Machine-learning estimates, not calculations

According to surrogate HSE06, Al on Ga's site next to B on Ga's site in zinc-blende GaAs (space group F-43m) has a pairing energy for neutral pair from neutral constituents (energy cost of separating the pair) of -0.02 eV.
At the ML-HSE06 level, a defect pair of an interstitial beryllium atom and an interstitial lithium atom in Ge shows a pairing energy for neutral pair from neutral constituents (energy cost of separating the pair) of 0.51 eV.
According to estimated HSE06, a defect pair of arsenic at the gallium position and molybdenum at the gallium position in GaN has a pairing energy for (As<sub>Ga</sub>–Mo<sub>Ga</sub>)[+4] from As<sub>Ga</sub>[+2] + Mo<sub>Ga</sub>[+2] (energy cost of separating the pair) of -1.6 eV.
At the estimated HSE06 level, a vacancy of Hf next to interstitial O in monoclinic HfO2 (space group P21/c) shows a pairing energy for neutral pair from neutral constituents (energy cost of separating the pair) of 1.94 eV.